Machine-learning estimates for real and hypothetical materials (not first-principles results).

When Ti7AsO16 [P1] is calculated with ML-DFT (r2SCAN), the bulk modulus is 181 GPa.
When a crystalline La₃TaN₄/amorphous ZrO₂ stack, with 4.5 interfacial O atoms per nm² is calculated with ML-DFT (r2SCAN) (remark: a learned potential made the glass; this method failed a lab check), the effective work function is 3.6 eV.
We ran ML-r²SCAN+rVV10 on NiTe₂Ag₃ [P4/mmm] and found that its formation energy is 0.0 eV per atom.
We ran ML-hybrid DFT (HSE06) on KClO₄·2H₂O [P1̄] and found that its electronic permittivity is 2.1.